Surrogate-model predictions

Task: estimate the surrogate HSE result for the Mo–Fe complex (Mo_{Hf}–Fe_{Hf}) in o-hafnium oxide (space group Pca2₁, orthorhombic) (remark: shallow levels aren't counted).
Answer: trap level E_t − E_v (4-/5-) 5.52 eV